Estimated by a model fitted to DFT

surrogate HSE06 predicts that the Ca_Si-Li_Si complex in quartz (SiO2) in P3221 has an association energy for Ca_Si(0) + Li_Si(+1) → Ca_Si–Li_Si(+1) of 4.09 eV.
surrogate HSE06 predicts that Te on N's site next to interstitial O in wurtzite AlN has a pair binding energy for a Fermi level at the valence band's top of 1.07 eV.
estimated HSE06 gives a complex of a F_O substitution and scandium in place of one gallium atom in β-Ga2O3 a binding energy at E_F = mid-gap of 0.08 eV.
ML-HSE06 predicts that substitutional Zn on the Al sublattice next to a H_i interstitial in zinc-blende AlAs has an energy lowering upon pairing, Zn_Al(-1) + H_i(-1) → Zn_Al–H_i(-2) of -0.46 eV.
ML-estimated HSE06 gives a complex of the Sc_Zn substitutional defect and one Al atom in place of a host Zn atom at nearest-neighbour separation in wurtzite ZnO a binding energy associated with Al_Zn(+1) + Sc_Zn(+1) → Al_Zn–Sc_Zn(+2) of -0.45 eV.
surrogate HSE06 predicts that the In_B-Sb_B pair in c-BN has a binding energy (positive if they attract) (In_B(0) + Sb_B(-1) → In_B–Sb_B(-1)) of 0.31 eV.
surrogate HSE06 gives a complex of the Ti_Ga substitutional defect and a single F atom replacing N at nearest-neighbour separation in wurtzite GaN a binding energy (positive if they attract) (F_N(+2) + Ti_Ga(0) → F_N–Ti_Ga(+2)) of 0.3 eV.
surrogate HSE06 predicts that a complex of substitutional W on the Zr site and interstitial K at nearest-neighbour separation in monoclinic ZrO2 has a binding energy (positive if they attract) (W_Zr(+2) + K_i(+1) → W_Zr–K_i(+3)) of -0.11 eV.
ML-HSE06 predicts that the W_Hf substitutional defect immediately neighbouring W at a site normally held by Hf in monoclinic HfO2 in P21/c has a complex binding energy for total charge +3 of -0.14 eV.
estimated DFT-HSE06 predicts that Al on Ga's site next to interstitial vanadium (V, which isn't a vacancy) in zinc-blende GaP in F-43m has an Eb (Fermi level at the conduction band minimum, isolated defects minus complex) of 0.15 eV.
ML-HSE06 gives I on the Se sublattice directly beside C at an interstitial site in 2H-WSe2 in P63/mmc a complex binding energy with E_F at mid-gap of -0.14 eV.
surrogate HSE06 gives Ti at a Ga site beside Al at a Ga site in InGaZnO4 in P2/m (an ordered alloy) a binding energy at E_F = the conduction band's bottom of 0.04 eV.
surrogate HSE06 gives a complex of substitutional Ni on the Si sublattice and Pt at a Si site in diamond cubic Si in Fd-3m a E_B (neutral) of 1.25 eV.
ML-predicted HSE06 gives a complex of a single Zr vacancy and Fe occupying one Hf site at nearest-neighbour separation in Hf0.5Zr0.5O2 in hafnia's polar orthorhombic form, with Hf and Zr in alternate (001) planes a binding energy (positive if they attract) (between neutral defects) of 0.54 eV.
ML-HSE06 gives the Na_Mo-Te_S pair in molybdenite (MoS2) in P63/mmc a binding energy for E_F pinned at the conduction band's bottom of 0.19 eV.
surrogate HSE06 predicts that one Si atom in place of a host Ge atom next to substitutional B on the Ge site in rutile GeO2 has an energy gain upon B_Ge(+1) + Si_Ge(0) → B_Ge–Si_Ge(+1) of 0.31 eV.
estimated HSE06 predicts that H at an interstitial site in the first coordination shell of the B-on-Al substitution in θ-Al2O3 in C2/m has an equilibrium binding energy at the valence band's top of 0.05 eV.
estimated HSE06 gives the As_O-B_Sn pair in rutile SnO2 a binding energy of the pair in charge state +5 of 3.84 eV.
ML-HSE06 predicts that a Cu monovacancy neighboring a vanadium interstitial in cuprite red copper oxide has a binding energy of the complex (V_Cu′ + vanadium_i^•• → (V_Cu–vanadium_i)^•, isolated defects minus complex) of 2.87 eV.
surrogate HSE06 gives the As_O-F_i pair in bixbyite In2O3 in Ia-3 a binding energy (positive if they attract) (As_O(+5) + F_i(-1) → As_O–F_i(+4)) of 2.01 eV.
estimated HSE06 predicts that the nearest-neighbour configuration of one Ni atom in an interstitial position and an empty Si lattice site in 4H-SiC has a charge-neutral pair binding energy of 3.08 eV.
estimated HSE06 gives Bi on the Ge sublattice immediately neighbouring one Be atom in an interstitial position in germanium a binding energy in the neutral charge state of 0.44 eV.
ML-estimated HSE06 gives Mo in place of one Hf atom next to a P_Si substitution in hafnon, HfSiO4 a pair binding energy at total charge -4 of 0.04 eV.
ML-estimated HSE06 gives a C atom occupying an O site next to Y substituting for La in A-La2O3 a fixed-charge binding energy (q = +2) of 0.53 eV.